BaCuCrTe3 (P3m1) / ML-r²SCAN+rVV10 / plasma frequency ω$_{p}$: 0.73 eV
cadmium germanium arsenide (CdGeAs$_{2}$) (I$\bar{4}$2d, tetragonal), Li interstitial defect / an ML model of the study of a defect (r²SCAN, against HSE06's band edges) (remark: further charges may be stable) / E$_{form}$ (mid-gap Fermi level, growth conditions favoring the defect): 0.34 eV
CoFeLa$_{2}$ (C2/m, monoclinic), (31$\bar{2}$) facet / ML-r²SCAN+rVV10 / work function φ: 2.89 eV
PbZn15Ta8N24 (P1) / ML-r2SCAN / hole eff. mass: 3.04 m0
MnCaAs (P4/nmm, tetragonal) / ML-r2SCAN / incompressibility: 57 GPa
Cu$_{2}$Pb$_{4}$O$_{7}$ (P2$_{1}$/c, monoclinic), (100) facet / ML-r2SCAN / valence band maximum below the vacuum level: 4.64 eV
LaSe(100) deposited on LaMg(110) / ML-r²SCAN+rVV10 (remark: this method failed a lab check) / work of separation (WoS): 1.16 J/m^2
BaTiO$_{3}$–LaIn$_{0.5}$Ga$_{0.5}$O$_{3}$ heterointerface on a (001) KTaO$_{3}$ substrate / an ML model of a dielectric-dependent hybrid + SOC (remark: this method failed a lab check) / hole barrier from BaTiO$_{3}$ into LaGa$_{0.5}$In$_{0.5}$O$_{3}$: 0.32 eV
La$_{0.5}$Y$_{0.5}$Al$_{0.25}$Sc$_{0.75}$O$_{3}$–NaNbO$_{3}$ heterointerface on a (001) BaSn$_{0.5}$Ti$_{0.5}$O$_{3}$ substrate / an ML model of a dielectric-dependent hybrid + SOC (remark: this method failed a lab check) / hole barrier from La$_{0.5}$Y$_{0.5}$Al$_{0.25}$Sc$_{0.75}$O$_{3}$ into NaNbO$_{3}$: -0.21 eV
GaPt$_{3}$Sr (P6$_{3}$/mmc, hexagonal) / ML-r2SCAN / plasma frequency ω$_{p}$: 3.86 eV
Y2Pt4Si3 (Cmce), (011) surface / ML-r2SCAN / surface energy: 1.36 J/m^2
MnCoTe$_{4}$O$_{10}$ (P4$_{2}$/nbc, tetragonal) / ML-r²SCAN+U / formation energy: -1.32 eV atom⁻¹